Surrogate-model predictions

Compound, Method, Remark, Work of separation W_sep [J/m²]
orthorhombic Sb2S3(101)/orthorhombic La3TaO7(001), ML-r²SCAN+rVV10, -, 0.6
rhombohedral Bi2Te3(0001)/monoclinic NiPS3(001), ML-r²SCAN+rVV10, -, 0.26
hexagonal Co(0001)/tetragonal Ta2Se(001), ML-r²SCAN+rVV10, -, 1.2
P6/mmm SrPd5(0001) on P63/mmc CuS(0001), ML-r²SCAN+rVV10, -, 2
cubic V3Sb(100)/cubic BeS(100), ML-r²SCAN+rVV10, this method failed a lab check: work of separation, 2.47
cubic HfN(100)/hexagonal NiAs(10-11), ML-r²SCAN+rVV10, -, 2.51
tetragonal TiAl3(112)/monoclinic MoO2(100), ML-r²SCAN+rVV10, -, 2.41
Fm-3m Au(100) on Pm-3m HfRu(110), ML-r²SCAN+rVV10, -, 3.74
tetragonal PdS(110)/chalcopyrite ZnSnSb2(110), ML-r²SCAN+rVV10, -, 0.97
antiperovskite Ti3InN(111)/hexagonal Na3As(10-10), ML-r²SCAN+rVV10, this method failed a lab check: work of separation, 1.05
Fm-3m Au(111) on Fm-3m ThN(110), ML-r²SCAN+rVV10, -, 2.6
fcc Cu(110)/post-perovskite CaPtO3(010), ML-r²SCAN+rVV10, this method failed a lab check: work of separation, 3.12